triclinic Hf5U2Pa2P10 (No. 2)
functional: ML-r²SCAN
solar absorptance α_s (opaque): 50.9 %

Ca2Ag2Al3 (C2/m)
functional: ML-r²SCAN
solar absorptance α_s (opaque): 35.9 %

tetragonal LiV3Ca2As4 (No. 115)
functional: ML-r²SCAN
solar absorptance α_s (opaque): 60.5 %

tetragonal Ru3Fe2Ta2 (No. 139)
functional: ML-r²SCAN
solar absorptance α_s (opaque): 41.7 %